Machine-learning estimates for possibly hypothetical materials (not calculations).

ML-r²SCAN+U run on Sr2Nb3Cr5O21 [P-3c1] finished: bulk modulus K = 78 GPa
ML-hybrid DFT (HSE06) run on CaAgCdO3 [P-1] finished: predicted electronic band gap = 1.18 eV
ML-r²SCAN+rVV10 run on CdI2 [R-3m] (remark: without LO-TO splitting) finished: highest Γ-point phonon frequency = 146 cm⁻¹
ML-r²SCAN+U and HSE06 run on HfSnVO5 [C2/c] finished: electronic dielectric constant = 4.25
ML-DFT (r2SCAN) run on non-crystalline Si22.5Y17.7O36.5N23.3 (remark: a learned potential made the glass) finished: energy of formation (E_form) = -2.55 eV per atom
ML-r²SCANh run on Ac16Ti7PdO40 [P-1] finished: electronic dielectric constant = 4.60
ML-DFT (r2SCAN) run on Hf3Zr2Ni2 [C2/m] finished: ΔEf = -0.25 eV per atom
ML-DFT (r2SCAN) run on CoNi4S8(0001) surface [P63/mmc] finished: γ_surf = 0.51 J/m²
ML-DFT (r2SCAN) run on CrTiO4(SO4) [P1], (1 1 -1) face finished: ionisation energy = 8.63 eV
ML-r²SCAN+rVV10 run on (H3O)CdCl2F [P-3m1] finished: mh = 3.01 m₀
ML-hybrid DFT (HSE06) run on AgAlSeS [I212121] finished: electronic dielectric constant = 5.42
ML-rev-vdW-DF2 run on YSbSe3 [R3m] finished: predicted electronic band gap = 0.71 eV
ML-r²SCAN+rVV10 run on RaLu2S4(1 0 0) surface [Pnma] finished: γ_surf = 0.79 J/m²
ML-DFT (r2SCAN) run on scheelite-type CaZnF4 finished: mh = 9.3 m₀
ML-r²SCAN+rVV10 run on ScPSe2O2(0 1 1) surface [P-1], from the bulk band edges finished: ionisation energy = 6.40 eV
ML-r²SCAN+rVV10 run on Na2Np2GePtCl4O7 [P-1] finished: ΔEf = -2.30 eV per atom